Source of all values: a machine-learned model estimating the named method's output, not calculations or measurements. Some random noise has been added.

Entry for Ru(0001) on B-terminated aluminium diboride-type ZrB2(0001) with oxygen at 0.54 monolayer coverage trapped beneath the film (remark: not checked against measurements): ML-estimated r2SCAN relaxed separation energy per unit area = 0.51 J/m².
When an extra nitrogen atom between lattice sites at the interface between TaNi2Ga and Si(110) (remark: an idealized interface) is treated with ML-estimated r2SCAN, the dopant segregation energy (best interface site relative to the semiconductor interior, negative if the interface is preferred) is about -1.60 eV.
Our ML-estimated r2SCAN estimate of the segregation energy (minimum dopant energy over interface sites minus its energy within the semiconductor) for a single palladium interstitial at the Si(110) face beneath a layer of Ti3Ir (relaxed from COD 1537950) (remark: an idealized interface) is -1.3 eV.
Our ML-estimated r2SCAN+rVV10 estimate of the film-substrate work of separation (including relaxation, with the impurity remaining on the surface where it is more stable) for Ta(110) deposited over nitrogen at 9.2 atoms per nm² on rock salt-type MgO(110) (remark: this method failed a lab check: a work of adhesion's change between two substrates) is about 1.79 J/m².
